ML estimates for materials that may not exist.

Compound; Method; Remark; Effective work of adhesion min(W_sep, 2γ_metal) [J m-2]
Tl(0001)/YVO4(100) (zircon type); ML-r2SCAN+rVV10; this method failed a lab check; 0.47